A fitted model's guesses for known or invented materials (not first-principles results)

When a neutral Al vacancy in Al2SnTe (I-42d) (Al-rich) is calculated with ML-r²SCAN+rVV10, the E_form is 1.71 eV.
We ran ML-r²SCAN+rVV10 on bcc Mo (110) grown on cubic AlP (110) (remark: this method failed a lab check) and found that its work per unit area to separate the interface into two free surfaces is 2.95 J m⁻².